Calculated results with some random noise added

approximate HSE06 run on hafnia (space group Pca21, #29), complex of an yttrium-on-hafnium substitution and an yttrium-on-hafnium substitution finished: pair binding energy (positive = bound) for Y_Hf^{-} + Y_Hf^{-} -> (Y_Hf–Y_Hf)^{2-} = -0.56 eV